Approximate values from a learned model for materials that may not exist (not first-principles results)

crystal & symmetry & case & theory & remark & result \\
\hline
In$_2$GaSb$_6$Te$_3$ & I4/mmm, no. 139 & neutral Te monovacancy (VTe), in the tellurium-rich limit & ML-r2SCAN+rVV10 & - & formation enthalpy 1.33 eV \\
LaInO$_3$/Pb$_{0.5}$Sr$_{0.5}$ZrO$_3$ interface, pseudomorphic on BaTiO$_3$(001) & - & - & an ML model of a dielectric-dependent hybrid+SOC & this method failed a lab check & CBO (Sr$_{0.5}$Pb$_{0.5}$ZrO$_3$ relative to LaInO$_3$) -0.21 eV \\